ML estimates for possibly hypothetical materials (not first-principles results)

Calculations on single-layer PdS2 on a Bi (0001) electrode with ML-r2SCAN+rVV10 yield a work of separation without relaxation of 0.35 J m⁻².

With ML-r²SCAN, we obtain for LaMn on an amorphous ZrO2 substrate (remark: a learned potential made the glass) an ideal work of separation with unrelaxed surfaces of 3.37 J m⁻².

Calculations on a Mg_Li center in Li8TaNb7O24 (#146) with ML-HSE06 (remark: further charges may be stable) yield a transition level ε(+/0) measured from the VBM of 4.44 eV.

Calculations on Y2ScAu (#44) with ML-PBEsol yield a B_0 of 65 GPa.

Calculations on sulfur vacancy diffusion in Y3CrIn2Ag2S10 (#88) (ion charge: -2, path: the easiest) with ML-r2SCAN on a learned potential's paths yield a migration barrier of 0.80 eV.

Calculations on MgCdSe2 (#26) with ML-r2SCAN+rVV10 yield a modulus of elasticity in shear of 15.0 GPa.

With ML-r²SCAN, we obtain for the (110) surface of LaIrAs (I41md) a WF of 3.55 eV.

Calculations on a S_Be center in Be9Zn6FeS16 (#217) with ML-HSE06 (remark: further charges may be stable) yield a transition level ε(0/−) measured from the VBM of 1.71 eV.